Compound, Symmetry, Method, CBM effective mass [m0]
Cr2PbTeO8, C222, ML-r2SCAN+U, 3